Learned estimates of DFT results for materials that may not exist:

[ML-r2SCAN] SnCuZnGeO₆ (Imma): total (electronic + ionic) dielectric constant = 11.7
[ML-r2SCAN+rVV10 with HSE06 band edges] trigonal La₂O₃ (0001)/hexagonal GaN (10-10) heterojunction: hole barrier from La₂O₃ into GaN = -1.10 eV
[ML-r2SCAN] Ga₂PtMgBa (Imm2): average linear thermal expansion coefficient at 300 K = 15.7 ×10⁻⁶ K⁻¹
[ML-r2SCAN+rVV10 with HSE06 band edges] Bi₂Se₃ (0001)/LiAlGe (110) heterojunction: hole barrier from Bi₂Se₃ into LiAlGe = -1.05 eV
[ML-r2SCAN+rVV10] Ca₂Bi₂PtCu₇ (Pm): estimated Eg = 0.00 eV
[ML-r2SCAN with HSE06 band edges] ErH₂/InGaAs₂ (001) Schottky contact (remark: this method failed a lab check; 4f levels left out): n-type SBH = -0.35 eV
[ML-HSE06 with spin–orbit coupling] MgS₀.₈₇₅Se₀.₁₂₅/GaAs₀.₉₃₇₅Sb₀.₀₆₂₅ heterojunction, pseudomorphic on GaAs(001) (remark: this method failed a lab check): electron barrier from MgS₀.₈₇₅Se₀.₁₂₅ into GaAs₀.₉₃₇₅Sb₀.₀₆₂₅ = -0.53 eV
[ML-r2SCAN, quasi-harmonic to first order] Ti₂AsTe (P-6m2): r2SCAN-calculated average linear thermal expansivity at T = 300 K = 10.8 ×10⁻⁶ K⁻¹
[ML-r2SCAN] La₆Dy(100) surface (P4/mmm): surface energy = 0.79 J/m2
[ML-r2SCAN] LiV4Os5 (C2/m), (10-1) surface: surface energy = 3.14 J/m2
[ML-PBEsol+U] GaAsO3 (C2/c): total (electronic + ionic) dielectric constant = 10.3
[ML-r2SCAN] Sn₂PO₄Br (Ama2): hole effective mass = 0.74 m₀